Surrogate-model predictions

Compound  Symmetry  System  Method  Remark  Result
β-Si3N4  P63/m  P_N-Ti_Si pair  ML-predicted HSE06  -  binding energy (positive if they attract) (between neutral defects) 0.15 eV
orthorhombic Si2N2O  -  one La atom in place of a host Si atom paired with an extra K atom between lattice sites at nearest-neighbour distance  surrogate HSE06  -  binding energy (Fermi level at the conduction band's bottom) 0 eV
4H-SiC  -  In substituting for C in the first coordination shell of the V_Si defect  ML-predicted HSE06  -  binding energy (positive if they attract) (In_C(-1) + v_Si(-1) → In_C–v_Si(-2)) 3.68 eV
ZrO2  P42/nmc  +3 state of mobile interstitial Al, tetragonal  estimated HSE06  -  long-range migration barrier 2.16 eV
θ-Al2O3  -  substitutional Na on the Al site adjacent to an extra Al atom between lattice sites  ML-HSE06  shallow levels aren't counted  +1/0 charge-state transition energy above the VBM 5.42 eV
zinc-blende CdTe  -  Cu on Cd's site next to interstitial N  surrogate HSE06  -  fixed-charge binding energy for Cu_Cd(-1) + N_i(0) → Cu_Cd–N_i(-1) 0.23 eV
diamond-cubic Ge  Fd-3m  nearest-neighbour configuration of one O atom in an interstitial position and Br at a site normally held by Ge  surrogate HSE06  -  binding energy with the Fermi level at the valence band's top 0.3 eV
zinc-blende ZnS  -  P on Zn's site next to interstitial C  ML-estimated HSE06  shallow levels aren't counted  transition level above valence band (+2/+1) 0.14 eV
α-quartz SiO2  P3221  complex of a Ca_Si substitution and gallium substituting for silicon  ML-estimated HSE06  -  binding energy of the pair in charge state -3 -1.95 eV
wurtzite GaN  P63mc  S on the N sublattice as a nearest neighbour of a single Co interstitial  ML-estimated HSE06  -  complex binding energy, S_N(+1) + Co_i(+2) → S_N–Co_i(+3) -1.28 eV
rock-salt MgO  -  Be at a Mg site paired with interstitial Mn  surrogate HSE06  -  binding energy (Fermi level at mid-gap) 1.41 eV
β-Ga2O3  C2/m  C_Ga-Sn_Ga complex  ML-estimated HSE06  -  binding energy (attraction positive) for C_Ga(+1) + Sn_Ga(+1) → C_Ga–Sn_Ga(+2) -0.12 eV
A-type La2O3  -  Be on La's site next to a vacancy of La  ML-HSE06  shallow levels aren't counted  transition level above valence band (0/-1) 1.26 eV
AlN  -  Mo(i)(+1), wurtzite  estimated r2SCAN  -  migration barrier 1.75 eV
cuprite Cu2O  -  nearest-neighbour configuration of Mo at a site normally held by Cu and one H atom in an interstitial position  ML-predicted HSE06  shallow levels aren't counted  transition level above valence band (+1/0) 0.7 eV
monoclinic HfO2  -  Sn on Hf's site next to interstitial Na  surrogate HSE06  -  binding energy of the pair in charge state -1 0.75 eV
CaF2  Fm-3m  Ta substituting for Ca adjacent to Si at a site normally held by Ca  ML-HSE06  -  binding energy associated with Si_Ca(+2) + Ta_Ca(+1) → Si_Ca–Ta_Ca(+3) 0.17 eV
bixbyite In2O3  Ia-3  N substituting for O next to a Cr atom at an interstitial site  ML-HSE06  -  binding energy (positive if they attract) (between neutral defects) 1.69 eV
h-BN  P63/mmc  rhenium on the boron site beside substitutional magnesium on the boron sublattice  ML-predicted HSE06  -  binding energy (positive if they attract) (Mg_B(-1) + Re_B(-1) → Mg_B–Re_B(-2)) 0.08 eV
α-SnO  -  complex of Zn replacing a Sn atom and Zr substituting for Sn  ML-estimated HSE06  -  Fermi-level-dependent binding energy at the conduction band's bottom 0.07 eV
rutile O2Ti  P4_2/mnm  defect pair of In on the Ti site and interstitial vanadium  ML-predicted HSE06 hybrid DFT  -  binding energy E_b (positive means attraction) for (In_{Ti}-vanadium_{i})^0 from In_{Ti}^-1 + vanadium_{i}^+1 0.23 eV
zinc-blende GaAs  F-43m  substitutional Te on the As site and Ti at a site normally held by Ga side by side  estimated HSE06  -  Fermi-level-dependent binding energy at mid-gap 0.15 eV
zinc-blende GaP  -  Cl_i-Na_i pair  ML-HSE06  -  defect-pair binding energy for Cl_i(-1) + Na_i(+1) → Cl_i–Na_i(0) 0.65 eV
zinc-blende InP  -  first-neighbour pair formed by a single H interstitial and Nb at a site normally held by In  estimated HSE06  -  binding energy evaluated at mid-gap 0.26 eV